Within ML-r2SCAN+rVV10 with HSE06 band edges, Ag3Sn(100) (Pmmn)/ScTaO4(110) (P2/c) (remark: this method failed a lab check) is found to have an n-SBH of 1.91 eV.

Au(111) (Fm-3m)/SrCN2(01-12) (R-3m), coincidence cell 2 was studied in ML-r2SCAN+rVV10 with HSE06 band edges (remark: this method failed a lab check), where its n-SBH equals 3.04 eV.